Surrogate-model predictions

ML-predicted HSE06 hybrid DFT run on 4H-SiC, substitutional ruthenium impurity at the silicon site paired with a silicon-on-carbon antisite (remark: shallow levels aren't counted) finished: (-/0) acceptor level above the valence band = 2.4 eV
ML-r2SCAN meta-GGA run on SiO2 [P3221], B migration by the interstitial mechanism, α-quartz, charge +1 finished: migration barrier = 1.43 eV
ML-estimated HSE06 hybrid DFT run on monoclinic HfO2 [P21/c], Mg on Hf's site next to interstitial vanadium (V, which isn't a vacancy) (remark: shallow levels aren't counted) finished: (+/3+) transition level above the valence band = 0.48 eV
ML-HSE06 hybrid DFT run on alpha-Al2O3 [R-3c], Fe on Al's site next to Li on Al's site finished: binding energy of the complex (positive if bound) for Fe_{Al}^{+} + Li_{Al}^{+} ⇌ (Fe_{Al}–Li_{Al})^{2+} = 0.37 eV
ML-predicted HSE06 hybrid DFT run on monoclinic ZrO2, substitutional silver impurity at the zirconium site paired with a substitutional indium impurity at the zirconium site finished: binding energy of the complex (positive if bound) for Ag_{Zr}^{3-} + In_{Zr}^{-} ⇌ (Ag_{Zr}–In_{Zr})^{4-} = -0.39 eV
ML-predicted HSE06 hybrid DFT run on cubic Y2O3 [Ia-3], substitutional zinc impurity at the yttrium site paired with the yttrium vacancy (remark: shallow levels aren't counted) finished: (2-/-) double acceptor level above the valence band = 2.18 eV
ML-estimated HSE06 hybrid DFT run on magnesium oxide MgO, substitutional niobium impurity at the magnesium site paired with a substitutional strontium impurity at the magnesium site finished: binding energy of the complex (positive if bound) for Nb_{Mg}^{3+} + Sr_{Mg}^{0} ⇌ (Nb_{Mg}–Sr_{Mg})^{3+} = 0.05 eV
ML-predicted HSE06 hybrid DFT run on diamond (C), substitutional silver impurity paired with a substitutional sulfur impurity (remark: shallow levels aren't counted) finished: (2-/-) double acceptor level above the valence band = 4.6 eV